Bi3Nb9O8 (100) in P42/mmc | ML-r2SCAN+rVV10 | work function: 3.98 eV
Ni13Ir2 in P-1, (010) surface | ML-r²SCAN | work function: 4.72 eV
Ru3Hf (100) in Pm-3m | ML-r²SCAN | work function: 4.30 eV
Sc3SbTe (100) in Pnma | ML-r2SCAN+rVV10 | work function: 3.37 eV
Zn2AsO2 in I4/mmm, (001) surface | ML-r2SCAN+rVV10 | work function: 5.19 eV
AlAg2Y6 (011) in Immm | ML-r²SCAN | work function: 3.38 eV
SrSnCu4 in P6/mmm, (10-13) surface | ML-r²SCAN | work function: 3.51 eV
Ti4NH2 in Pbam, (001) surface | ML-r²SCAN | work function: 3.85 eV